A fitted model's guesses for real and hypothetical materials (not simulated directly).

formula	space group	system	functional	remark	result
W(110) on CaWO4(112) (scheelite structure)	-	-	ML-r2SCAN+rVV10 with HSE06 band edges	-	n-type Schottky barrier 1.26 eV
hexagonal Co3Mg2P	P6_3/mmc	-	ML-DFT (r2SCAN)	without LO-TO splitting	ω_max(Γ) 411 cm^-1
orthorhombic Y2Se3	Fddd	germanium on the selenium site	ML-hybrid DFT (HSE06)	further charges may be stable	ε(0/−) − Ev 1.46 eV
rhombohedral Nb5Te2	R-3	-	ML-r2SCAN+rVV10	-	modulus of rigidity (G) 48.9 GPa
CdV/HfO2 interface	-	-	ML-DFT (r2SCAN)	a learned potential made the glass	ideal work of separation with unrelaxed surfaces 0.93 J m-2
monoclinic Mo3GaBa2AsN5	P2_1/m	-	ML-r2SCAN+rVV10	-	formation energy per atom -0.79 eV atom⁻¹
monoclinic Cr2Fe3Si3O12	Cc	-	ML-r2SCAN+U and HSE06	-	low-frequency dielectric constant 10.9
rhombohedral La4MgP4S	R3m	sulfur-on-phosphorus antisite defect	ML-r2SCAN with HSE06 band edges	further charges may be stable	ε(+/0) − Ev 0.83 eV
Si(001)–PdCoO2 interface	-	-	ML-DFT (r2SCAN)	-	interface energy -4.80 J m-2
rhombohedral ErRbS2(10-17)	R-3m	from the bulk band edges	ML-r2SCAN+rVV10	4f levels left out	ionization potential 4.54 eV
tetragonal BeHgSe2	P-4m2	tellurium on the selenium site	ML-hybrid DFT (HSE06)	further charges may be stable	ε(0/−) − Ev 1.91 eV
tetragonal IrCo2Nb2	P4/mbm	-	ML-DFT (r2SCAN)	-	compression modulus 240 GPa
rhombohedral CdK4P2	R-3m	-	ML-r2SCAN+rVV10	-	hole mass 4.1 m_0
orthorhombic CrMgO4	Pnma	-	ML-DFT (r2SCAN)	-	compression modulus 63 GPa
cubic SrN2O6(111)/cubic BeSe(100) stack, coincidence cell 2	-	-	ML-r2SCAN+rVV10	this method failed a lab check	interface separation energy 0.53 J m-2
interface of In0.25Ga0.75As0.75Sb0.25 with Hg0.5Mg0.5S0.5625Se0.4375, (001) orientation, at the in-plane lattice constant of InP	-	-	ML-HSE06 + SOC	this method failed a lab check	hole barrier from the first layer into the second layer 1.31 eV